Machine-learning estimates (not calculations)

When a single tellurium impurity atom in Ru (No. 223) is calculated with ML-DFT-r2SCAN, the solution energy relative to the elemental solute is 1.5 eV.
When NaSbF4 (No. 14) is calculated with ML-r2SCAN+rVV10, the hole effective mass m_h* is 4 mₑ.
When GdIn(AsO4)2 (112) (No. 12) is calculated with ML-DFT-r2SCAN, the E_vac − E_VBM is 7.6 eV.
We ran ML-DFT-r2SCAN on Rb2PO3 (No. 12) and found that its B_0 is 32 GPa.
We ran ML-DFT-r2SCAN on the (132) surface of Pb2BiF (Cmcm) and found that its surface energy per unit area is 0.2 J/m2.
We ran ML-DFT-r2SCAN on HfCoRuSn (No. 65) and found that its ΔH_f is -0.4 eV atom⁻¹.
When a-Se-Ge-In (23 at.% Ge and 18 at.% In, balance Se) is calculated with ML-r2SCAN+rVV10 (remark: a learned potential made the glass), the energy of formation from the elements is -0.4 eV atom⁻¹.
We ran ML-RPBE on the (0001) surface of NaBa3TaS6 (R-3c) and found that its DFT (RPBE) adsorption energy for H* is 0.7 eV.
We ran ML-r2SCAN+rVV10 on CdSiAsP (No. 9) and found that its isotopically pure average lattice thermal conductivity at room temperature (r2SCAN, BTE) is 10 W/(m·K).
When Hg0.5625Zn0.4375Te/Cd0.6875Mg0.3125Te on CdTe(001) is calculated with ML-HSE06 + spin-orbit coupling (remark: this method failed a lab check), the valence band offset of Hg0.5625Zn0.4375Te with respect to Cd0.6875Mg0.3125Te is 0.6 eV.
When the Ga vacancy in LiZn2GaSe4 (No. 121) is calculated with ML-DFT-HSE06 (remark: further charges may be stable), the acceptor ionization energy (0/-) is 1.1 eV.
We ran ML-DFT-r2SCAN on BGa6Ag (No. 123) and found that its Drude plasma frequency is 6.4 eV.
We ran ML-DFT-HSE06 on RbCs2H3 (No. 71) and found that its estimated band gap E_g is 3.3 eV.
When Y3AsS2 (No. 71) is calculated with ML-r2SCAN+rVV10, the B_0 is 94 GPa.
When BeSnO3 (No. 160) (temperature: 300) is calculated with ML-r2SCAN+rVV10, the isotopically pure average lattice thermal conductivity at room temperature (r2SCAN, BTE) is 26 W/(m·K).
We ran ML-DFT-r2SCAN on Gd24Dy7BiO48 (Ia-3) and found that its clamped-ion permittivity ε_∞ computed with the r2SCAN functional is 4.0.
When BaSrHfGaN4 (No. 2) is calculated with ML-DFT-r2SCAN, the average electron effective mass is 1.8 mₑ.
We ran ML-DFT-r2SCAN on the (10-14) surface of CdInSbTe (R3m) and found that its surface energy per unit area is 0.4 J/m2.
When CdS/Al0.25Ga0.75As0.0625Sb0.9375 grown on GaSb(001) is calculated with ML-HSE06 + spin-orbit coupling (remark: this method failed a lab check), the valence band offset of CdS with respect to Al0.25Ga0.75As0.0625Sb0.9375 is -1.7 eV.
We ran ML-r2SCAN+rVV10 with HSE06 band edges on Zr3GeO8(001) (I-42m) covered by LaS(100) (Fm-3m) (remark: this method failed a lab check) and found that its barrier height Φ_Bn is 1.0 eV.
When La4P2O (103) (No. 139) is calculated with ML-RPBE, the DFT (RPBE) adsorption energy for N* is -2.2 eV.
We ran ML-DFT-r2SCAN on Mn2PtGe (No. 123) and found that its B_0 is 125 GPa.
We ran ML-DFT-r2SCAN on MgScRhS4 (No. 74) (at T = 300 K) and found that its κ_lat without phonon-isotope scattering is 14 W/(m·K).
We ran ML-DFT-r2SCAN on Dy2Ni3Ti (No. 166) and found that its Drude plasma frequency is 3.7 eV.